compound & space group & theory & reflectance (650 nm) [%] \\
\hline
Y2HfScGe6 & P3m1, trigonal & ML-DFT-r2SCAN & 54.9 \\
Mn2Pt3Cu3 & Pmmm, orthorhombic & ML-DFT-r2SCAN & 61.5 \\
Ge2Cu6In5 & Pm-3, cubic & ML-DFT-r2SCAN & 73.9 \\
TiIn2CuNi & P-3m1 & ML-DFT-r2SCAN & 53.7 \\
BaLa2Rh2 & P4/mbm, tetragonal & ML-DFT-r2SCAN & 55.5 \\
SmLa2 & Imma & ML-DFT-r2SCAN & 66.3 \\
Mg2La4Cu2Si & I4/mmm, tetragonal & ML-DFT-r2SCAN & 58.7 \\
Ta2Zn35H7Ru31 & P4/mmm, tetragonal & ML-DFT-r2SCAN & 56.7 \\
YAg5Cu2 & P-4m2, tetragonal & ML-DFT-r2SCAN & 72.7 \\
HfCu4Au & P21/m, monoclinic & ML-DFT-r2SCAN & 54.0 \\
Co2GaP2 & Cmmm, orthorhombic & ML-DFT-r2SCAN & 47.3 \\
Ti3W3Si2 & R32, rhombohedral & ML-DFT-r2SCAN & 56.7 \\